These calculated values have been blurred a little, so none is exact

formula, symmetry, system, functional, remark, result
Ge, Fd-3m, "Hf interstitial in charge state +2, diamond-cubic, unpaired electrons: 2", approximate r2SCAN, -, migration barrier (in all three dimensions) 1.57 eV
wurtzite AlN, -, Mg at a site normally held by Al as a nearest neighbour of a vacant Al site, approximate HSE06, Mg_Al–v_Al(+2) can rearrange into a lower defect; the host may rearrange around Mg_Al–v_Al(+2); Mg_Al–v_Al can rearrange into a lower defect, +2/0 charge-state transition energy above the VBM 0.14 eV
zinc-blende SiGe, -, "missing Ge atom paired with an extra, interstitial O atom, an ordered alloy", approximate HSE06, the host may rearrange around v_Ge–O_i(-1); v_Ge–O_i can rearrange into a lower defect, ε(0/-1) − E_V 0.72 eV
4H-SiC, -, extra H atom between lattice sites adjacent to the Si monovacancy, approximate HSE06, v_Si–H_i can rearrange into a lower defect; v_Si can rearrange into a lower defect, fixed-charge binding energy (q = -1) 4.56 eV